In$_{0.125}$Al$_{0.875}$As$_{0.6875}$P$_{0.3125}$/In$_{0.9375}$Al$_{0.0625}$P interface grown on GaP(110)
functional: ML-HSE06+SOC
remark: this method failed a lab check
E$_{c}$(In$_{0.9375}$Al$_{0.0625}$P) - E$_{c}$(In$_{0.125}$Al$_{0.875}$As$_{0.6875}$P$_{0.3125}$): -0.03 eV

In$_{0.1875}$Al$_{0.625}$Ga$_{0.1875}$As$_{0.25}$Sb$_{0.75}$/Al$_{0.8125}$Ga$_{0.1875}$Sb interface grown on InAs(110)
functional: ML-HSE06+SOC
remark: this method failed a lab check
E$_{c}$(Al$_{0.8125}$Ga$_{0.1875}$Sb) - E$_{c}$(In$_{0.1875}$Al$_{0.625}$Ga$_{0.1875}$As$_{0.25}$Sb$_{0.75}$): 0.09 eV

In$_{0.5}$Ga$_{0.5}$As/Al$_{0.5625}$Ga$_{0.4375}$As interface grown on InP(001)
functional: ML-HSE06+SOC
remark: this method failed a lab check
E$_{c}$(Al$_{0.5625}$Ga$_{0.4375}$As) - E$_{c}$(In$_{0.5}$Ga$_{0.5}$As): 0.72 eV

AlAs/InSb interface grown on In$_{0.625}$Al$_{0.375}$P(110)
functional: ML-HSE06+SOC
remark: this method failed a lab check
E$_{c}$(InSb) - E$_{c}$(AlAs): -0.58 eV

ZnS0.375Te0.625/InP on InAs(001)
functional: ML-HSE06+SOC
remark: this method failed a lab check
E$_{c}$(InP) - E$_{c}$(ZnS$_{0.375}$Te$_{0.625}$): -0.58 eV

In$_{0.75}$Ga$_{0.25}$P/Al$_{0.75}$Ga$_{0.25}$As$_{0.375}$P$_{0.625}$ interface grown on Ge(110)
functional: ML-HSE06+SOC
remark: this method failed a lab check
E$_{c}$(Al$_{0.75}$Ga$_{0.25}$As$_{0.375}$P$_{0.625}$) - E$_{c}$(In$_{0.75}$Ga$_{0.25}$P): 0.10 eV

Cd$_{0.5}$Mg$_{0.5}$S$_{0.4375}$Se$_{0.5625}$/In$_{0.3125}$Al$_{0.6875}$As$_{0.25}$Sb$_{0.75}$ interface grown on GaSb(001)
functional: ML-HSE06+SOC
remark: this method failed a lab check
E$_{c}$(In$_{0.3125}$Al$_{0.6875}$As$_{0.25}$Sb$_{0.75}$) - E$_{c}$(Cd$_{0.5}$Mg$_{0.5}$S$_{0.4375}$Se$_{0.5625}$): 0.63 eV

AlAs$_{0.5625}$Sb$_{0.4375}$/Cd$_{0.6875}$Mg$_{0.3125}$S$_{0.9375}$Te$_{0.0625}$ interface grown on GaAs(001)
functional: ML-HSE06+SOC
remark: this method failed a lab check
E$_{c}$(Cd$_{0.6875}$Mg$_{0.3125}$S$_{0.9375}$Te$_{0.0625}$) - E$_{c}$(AlAs$_{0.5625}$Sb$_{0.4375}$): -0.54 eV

Al$_{0.75}$Ga$_{0.25}$As$_{0.8125}$P$_{0.1875}$/Si$_{0.46875}$Ge$_{0.53125}$ interface grown on GaAs$_{0.1875}$P$_{0.8125}$(110)
functional: ML-HSE06+SOC
remark: this method failed a lab check
E$_{c}$(Si$_{0.46875}$Ge$_{0.53125}$) - E$_{c}$(Al$_{0.75}$Ga$_{0.25}$As$_{0.8125}$P$_{0.1875}$): 0.03 eV

In0.125Ga0.875As/Si0.09375Ge0.84375Sn0.0625 on In0.5625Al0.4375P(001)
functional: ML-HSE06+SOC
remark: this method failed a lab check
E$_{c}$(Si$_{0.09375}$Ge$_{0.84375}$Sn$_{0.0625}$) - E$_{c}$(In$_{0.125}$Ga$_{0.875}$As): 0.11 eV

CdS$_{0.75}$Te$_{0.25}$/In$_{0.4375}$Al$_{0.5625}$As interface grown on InP(001)
functional: ML-HSE06+SOC
remark: this method failed a lab check
E$_{c}$(In$_{0.4375}$Al$_{0.5625}$As) - E$_{c}$(CdS$_{0.75}$Te$_{0.25}$): 0.60 eV

AlAs$_{0.875}$P$_{0.125}$/Ge interface grown on Zn$_{0.1875}$Mg$_{0.8125}$S(110)
functional: ML-HSE06+SOC
remark: this method failed a lab check
E$_{c}$(Ge) - E$_{c}$(AlAs$_{0.875}$P$_{0.125}$): 0.07 eV

ZnTe/Zn0.75Cd0.25Te on InP(001)
functional: ML-HSE06+SOC
remark: this method failed a lab check
E$_{c}$(Zn$_{0.75}$Cd$_{0.25}$Te) - E$_{c}$(ZnTe): -0.23 eV

AlAs0.8125P0.1875/AlAs0.6875P0.3125 on GaAs0.61P0.39(001)
functional: ML-HSE06+SOC
remark: this method failed a lab check
E$_{c}$(AlAs$_{0.6875}$P$_{0.3125}$) - E$_{c}$(AlAs$_{0.8125}$P$_{0.1875}$): -0.03 eV

AlAs$_{0.3125}$P$_{0.6875}$/In$_{0.25}$Ga$_{0.75}$As interface grown on InP(110)
functional: ML-HSE06+SOC
remark: this method failed a lab check
E$_{c}$(In$_{0.25}$Ga$_{0.75}$As) - E$_{c}$(AlAs$_{0.3125}$P$_{0.6875}$): -0.39 eV

InP/Al$_{0.75}$Ga$_{0.25}$As$_{0.3125}$Sb$_{0.6875}$ interface grown on GaSb(001)
functional: ML-HSE06+SOC
remark: this method failed a lab check
E$_{c}$(Al$_{0.75}$Ga$_{0.25}$As$_{0.3125}$Sb$_{0.6875}$) - E$_{c}$(InP): 0.78 eV

Al$_{0.8125}$Ga$_{0.1875}$As$_{0.5625}$P$_{0.4375}$/AlP interface grown on GaAs(001)
functional: ML-HSE06+SOC
remark: this method failed a lab check
E$_{c}$(AlP) - E$_{c}$(Al$_{0.8125}$Ga$_{0.1875}$As$_{0.5625}$P$_{0.4375}$): -0.33 eV

InAs/Hg$_{0.6875}$Mg$_{0.3125}$S interface grown on GaSb(001)
functional: ML-HSE06+SOC
remark: this method failed a lab check
E$_{c}$(Hg$_{0.6875}$Mg$_{0.3125}$S) - E$_{c}$(InAs): 0.03 eV

In$_{0.375}$Al$_{0.625}$As/In$_{0.5}$Al$_{0.5}$P interface grown on In$_{0.55}$Ga$_{0.45}$As(001)
functional: ML-HSE06+SOC
remark: this method failed a lab check
E$_{c}$(In$_{0.5}$Al$_{0.5}$P) - E$_{c}$(In$_{0.375}$Al$_{0.625}$As): -0.10 eV

Al0.3125Ga0.6875As0.4375P0.5625/In0.125Ga0.875P on GaAs(001)
functional: ML-HSE06+SOC
remark: this method failed a lab check
E$_{c}$(In$_{0.125}$Ga$_{0.875}$P) - E$_{c}$(Al$_{0.3125}$Ga$_{0.6875}$As$_{0.4375}$P$_{0.5625}$): -0.03 eV

In$_{0.375}$Al$_{0.625}$Sb/InAs interface grown on In$_{0.75}$Al$_{0.25}$As(110)
functional: ML-HSE06+SOC
remark: this method failed a lab check
E$_{c}$(InAs) - E$_{c}$(In$_{0.375}$Al$_{0.625}$Sb): -0.98 eV

In$_{0.625}$Al$_{0.1875}$Ga$_{0.1875}$As/AlAs$_{0.5}$Sb$_{0.5}$ interface grown on InP(001)
functional: ML-HSE06+SOC
remark: this method failed a lab check
E$_{c}$(AlAs$_{0.5}$Sb$_{0.5}$) - E$_{c}$(In$_{0.625}$Al$_{0.1875}$Ga$_{0.1875}$As): 0.76 eV

In$_{0.25}$Al$_{0.6875}$Ga$_{0.0625}$As/Zn$_{0.6875}$Cd$_{0.3125}$Se$_{0.75}$Te$_{0.25}$ interface grown on GaAs(001)
functional: ML-HSE06+SOC
remark: this method failed a lab check
E$_{c}$(Zn$_{0.6875}$Cd$_{0.3125}$Se$_{0.75}$Te$_{0.25}$) - E$_{c}$(In$_{0.25}$Al$_{0.6875}$Ga$_{0.0625}$As): -0.41 eV

In$_{0.9375}$Al$_{0.0625}$As$_{0.9375}$Sb$_{0.0625}$/In$_{0.25}$Al$_{0.75}$As interface grown on GaAs$_{0.75}$P$_{0.25}$(001)
functional: ML-HSE06+SOC
remark: this method failed a lab check
E$_{c}$(In$_{0.25}$Al$_{0.75}$As) - E$_{c}$(In$_{0.9375}$Al$_{0.0625}$As$_{0.9375}$Sb$_{0.0625}$): 0.65 eV